ML estimates for known or invented materials (not calculations)

According to ML-hybrid DFT (HSE06), Na5CaH7 in Cmcm has an estimated band gap E_g of 4.29 eV.
At the ML-r²SCAN+rVV10 with HSE06 band edges level, I4/mmm La2O2Te(101) on I-4 ZnIn2Te4(100), fit 2 shows an E_v(film) - E_v(substrate) of 1.04 eV.